# Estimates from a network trained on simulations for possibly hypothetical materials (not simulated directly)

With ML-r2SCAN+U+rVV10, we obtain for O$_5$Sr$_2$V$_2$ in P4nc, no. 104 a largest site-resolved magnetic moment of 1.4 μB.
Calculations on CeMoN$_8$Sc$_6$ in I4/mmm, no. 139 with ML-r²SCAN yield a largest site-resolved magnetic moment of 1.0 μB.